Surrogate-model predictions

Crystal & Method & Remark & Work of separation per unit area [J m-2] \\
\hline
D8m W$_{5}$Si$_{3}$(100) deposited on tetragonal Ta$_{2}$Ni(101) & ML-r2SCAN+rVV10 & - & 4.5 \\
tetragonal Sn(101) deposited on B2 LiTl(100) & ML-r2SCAN+rVV10 & - & 1.28 \\
orthorhombic Na$_{2}$PtO$_{2}$(010) deposited on cubic RbHgF$_{3}$(110) & ML-r2SCAN+rVV10 & - & 1.26 \\
P-Ti$_{3}$AlC(111) deposited on orthorhombic ZnCl$_{2}$(110) & ML-r2SCAN+rVV10 & this method failed a lab check: work of separation & 1.6 \\
tetragonal NbP(101) deposited on cubic ErSb(100) & ML-r2SCAN+rVV10 & - & 1.82 \\
fcc Cu(111) deposited on orthorhombic PdF$_{4}$(100) & ML-r2SCAN+rVV10 & this method failed a lab check: work of separation & 3.49 \\
cubic Mg$_{2}$Sn(110) deposited on monoclinic HfSe$_{3}$(001) & ML-r2SCAN+rVV10 & - & 0.69 \\
I4/mcm Mo2B(101) on P-3m1 Ni2In3(0001) & ML-r2SCAN+rVV10 & - & 2.88 \\
tetragonal Ta$_{2}$B(001) deposited on monoclinic Y$_{2}$Si$_{2}$O$_{7}$(110) & ML-r2SCAN+rVV10 & this method failed a lab check: work of separation & 1.49 \\
C49 HfGe$_{2}$(010) deposited on cubic YZn(110) & ML-r2SCAN+rVV10 & - & 2.76 \\
orthorhombic MoO$_{3}$(100) deposited on cubic Li$_{2}$AgSb(110) & ML-r2SCAN+rVV10 & - & 1.19 \\
cubic BAs(100) deposited on cubic RuSi(100) & ML-r2SCAN+rVV10 & - & 3.29 \\